Machine-learning estimates, not calculations

Task: estimate the ML-predicted r2SCAN+rVV10 result for P6/mmm NbAu2(10-10) on Pnma Pd3B(110).
Answer: work of separation 4.2 J/m²

Task: estimate the ML-predicted r2SCAN+rVV10 result for the Ca4Sb2O(001)/BaSiO3(001) interface.
Answer: work of separation 1 J/m²

Q: What does ML-predicted r2SCAN+rVV10 give for the cubic TaN(100)/CuAu(001) interface?
A: The work of separation is 2.3 J/m².

Task: estimate the ML-predicted r2SCAN+rVV10 result for the bcc W(111)/GaP(111)B interface (remark: this method failed a lab check: work of separation).
Answer: work of separation 3.6 J/m²

Task: estimate the ML-predicted r2SCAN+rVV10 result for the SrCl2(110)/SrTiO3(110) interface.
Answer: work of separation 0.6 J/m²

Task: estimate the ML-predicted r2SCAN+rVV10 result for the ZrNi3(0001)/CoSi(111) interface.
Answer: work of separation 4.1 J/m²

Task: estimate the ML-predicted r2SCAN+rVV10 result for the monoclinic MoO2(100)/Mo(110) interface.
Answer: work of separation 2.6 J/m²

Q: What does ML-predicted r2SCAN+rVV10 give for the NiAs(10-11)/Ni5Ge3(100) interface?
A: The work of separation is 2.8 J/m².